Machine-learning estimates, not calculations

| Formula | Symmetry | System | Theory | Result |
|---|---|---|---|---|
| zinc-blende GaSb | - | S interstitial carrying total charge 0 | ML-predicted HSE06 | migration energy 0.83 eV |
| ZnO | P63mc | Ag on interstitial sites carrying total charge +2, wurtzite | ML-HSE06 | hopping barrier for long-range diffusion 0.57 eV |
| Si | - | +1 state of Sn substituting Si and migrating via a Si vacancy, diamond-cubic | surrogate r2SCAN | kinetic barrier to long-range diffusion 1.71 eV |
| Al2O3 | C2/m | interstitial tantalum diffusion, θ-phase, charge +5 | surrogate HSE06 | migration energy 2.27 eV |
| LiTaO3 | R3c | Ga_i in charge state +1, rhombohedral | ML-predicted HSE06 | migration barrier 1.23 eV |
| CdTe | F-43m | interstitially diffusing C carrying total charge -2, zinc-blende | ML-estimated r2SCAN | hopping barrier for long-range diffusion 0.86 eV |
| bcc Nb | - | Ag_Nb bound to a nearest-neighbour Nb vacancy | surrogate r2SCAN | migration barrier 1.07 eV |
| GaAs | - | Bi_i [+3], zinc-blende | surrogate HSE06 | diffusion barrier 1.55 eV |